Output of a DFT surrogate (not calculations)

When Rb4SrCd3F12 (Im-3m) is calculated with ML-r²SCAN, the distance to the next conduction band is 2.5 eV.

When C16H16BLiO20 (I-4) is calculated with ML-r2SCAN+rVV10, the distance to the next conduction band is 0.0 eV.

When K2CaMgZnO4 (P3) is calculated with ML-r²SCAN, the distance to the next conduction band is 2.4 eV.

We ran ML-r2SCAN+rVV10 on AuFeBr6 (C2/m) and found that its distance to the next conduction band is 0.2 eV.

When YSF (P3m1) is calculated with ML-r2SCAN+rVV10, the distance to the next conduction band is 2.4 eV.

When BiLuV2O8 (C2) is calculated with ML-r²SCAN, the distance to the next conduction band is 0.3 eV.

We ran ML-r2SCAN+rVV10 on Be2CaSbN (R-3) and found that its distance to the next conduction band is 0.3 eV.

When Ba3Al2N4 (C2/m) is calculated with ML-r²SCAN, the distance to the next conduction band is 0.8 eV.